Ca$_6$O$_{11}$Sr$_5$Ta [Fm$\bar{3}$m] by ML-r2SCAN -> states at Fermi level 0.153 per eV per atom
NdHf3Zr2N6 [C2/m] by ML-r2SCAN -> reflectance (450 nm) 46.7 %
CsNa$_2$PSe$_4$ [P$\bar{4}$2$_1$c] by ML-r2SCAN+rVV10 -> distance to the next conduction band 1.27 eV
Ga$_2$Pb [P4/nmm] by ML-r2SCAN -> density 8.37 g/cm³